Surrogate-model predictions

| crystal | theory | remark | result |
|---|---|---|---|
| orthorhombic GeSe(100)/tetragonal CdAs2(110) junction | surrogate r²SCAN+rVV10 | - | interface separation energy 0.74 J m⁻² |
| hexagonal Zr(10-11)/tetragonal TaO2(100) junction | surrogate r²SCAN+rVV10 | - | interface separation energy 2.69 J m⁻² |
| Pm-3m AuZn(100) on P4132 Ta3Al2C(100) | surrogate r²SCAN+rVV10 | - | interface separation energy 3.71 J m⁻² |
| monoclinic Ta6S(001)/cubic DyH2(110) junction | surrogate r²SCAN+rVV10 | - | interface separation energy 2.53 J m⁻² |
| palmierite-type Sr3V2O8(01-12)/α-SnWO4(010) junction | surrogate r²SCAN+rVV10 | - | interface separation energy 0.54 J m⁻² |
| MAX-phase Ti2AlN(0001)/orthorhombic SrCO3(001) junction | surrogate r²SCAN+rVV10 | this method failed a lab check: work of separation | interface separation energy 0.88 J m⁻² |
| hexagonal Cr2AlC(0001)/tetragonal NbPd3(112) junction | surrogate r²SCAN+rVV10 | - | interface separation energy 5.04 J m⁻² |
| cubic LaH2(111)/monoclinic As2Te3(100) junction | surrogate r²SCAN+rVV10 | this method failed a lab check: work of separation | interface separation energy 1.5 J m⁻² |
| cubic ScPd3(100)/tetragonal Nb5Se4(110) junction | surrogate r²SCAN+rVV10 | - | interface separation energy 1.93 J m⁻² |
| hexagonal MoC(10-10)/L12 CuAu3(111) junction | surrogate r²SCAN+rVV10 | - | interface separation energy 2.66 J m⁻² |
| orthorhombic Ir2Si(001)/fergusonite NdNbO4(22-1) junction | surrogate r²SCAN+rVV10 | this method failed a lab check: work of separation | interface separation energy 1.34 J m⁻² |
| fcc Rh(100)/β′-NbRu(101) junction | surrogate r²SCAN+rVV10 | - | interface separation energy 5.47 J m⁻² |
| cubic CoSi2(110)/rhombohedral LaAlO3(11-20) junction | surrogate r²SCAN+rVV10 | this method failed a lab check: work of separation | interface separation energy 1.78 J m⁻² |
| rhombohedral AlF3(01-12)/cubic MgTe2(100) junction | surrogate r²SCAN+rVV10 | - | interface separation energy 1 J m⁻² |
| Pm-3n Mo3Si(100) on P-31m CdAs2O6(10-12) | surrogate r²SCAN+rVV10 | this method failed a lab check: work of separation | interface separation energy 3.19 J m⁻² |
| Pnnm NiSb2(101) on Fm-3m Cu(100) | surrogate r²SCAN+rVV10 | - | interface separation energy 1.97 J m⁻² |
| antifluorite Li2O(111)/rhombohedral Sr3P2O8(0001) junction | surrogate r²SCAN+rVV10 | - | interface separation energy 0.77 J m⁻² |
| I41/amd WB(001) on P42/mnm MoO2(001) | surrogate r²SCAN+rVV10 | - | interface separation energy 2.14 J m⁻² |
| polar orthorhombic hafnia-structured ZrO2(110) covered by La(001) | surrogate r²SCAN+rVV10 | this method failed a lab check: a work of adhesion's change between two substrates | work of interfacial separation per unit area 1.79 J m⁻² |
| MAX-phase Ti2GaN(10-10)/orthorhombic PtSi(101) junction | surrogate r²SCAN+rVV10 | - | interface separation energy 2.08 J m⁻² |
| P63/mmc PdTe(10-10) on Pm-3m ZrRh3(100) | surrogate r²SCAN+rVV10 | - | interface separation energy 2.58 J m⁻² |
| P-3m1 Ni2In3(10-10) on P42/nmc Nb4O5(101) | surrogate r²SCAN+rVV10 | - | interface separation energy 1.97 J m⁻² |
| orthorhombic CuSbS2(001)/orthorhombic FeSe2(101) junction | surrogate r²SCAN+rVV10 | - | interface separation energy 0.44 J m⁻² |
| L12 CuAu3(100)/orthorhombic MgSiN2(010) junction | surrogate r²SCAN+rVV10 | this method failed a lab check: work of separation | interface separation energy 1.6 J m⁻² |